SrYPt2Cu (I-4m2) / ML-DFT-r2SCAN / smallest principal Drude plasma energy ħω_p 3.43 eV
PtRh4V (#65) / ML-DFT-r2SCAN / smallest principal Drude plasma energy ħω_p 4.72 eV
Ni5V (#65) / ML-DFT-r2SCAN / smallest principal Drude plasma energy ħω_p 3.11 eV
Ta2TiZnN (P4/mmm) / ML-DFT-r2SCAN / smallest principal Drude plasma energy ħω_p 3.41 eV
AuLuP2 (#129) / ML-DFT-r2SCAN / smallest principal Drude plasma energy ħω_p 1.76 eV
AlB2Ru5Yb2 (#127) / ML-DFT-r2SCAN / smallest principal Drude plasma energy ħω_p 2.38 eV
In5LaZn (#123) / ML-DFT-r2SCAN / smallest principal Drude plasma energy ħω_p 5.37 eV
As2Ca3Ga9 (#71) / ML-DFT-r2SCAN / smallest principal Drude plasma energy ħω_p 3.79 eV
CoFeTe4 (#14) / ML-DFT-r2SCAN / smallest principal Drude plasma energy ħω_p 1.54 eV
AuCu4Ru5 (#123) / ML-DFT-r2SCAN / smallest principal Drude plasma energy ħω_p 3.43 eV
La2GaNi4Si3 (P-4m2) / ML-DFT-r2SCAN / smallest principal Drude plasma energy ħω_p 2.92 eV
Al3Mg4Pd (#123) / ML-DFT-r2SCAN / smallest principal Drude plasma energy ħω_p 6.32 eV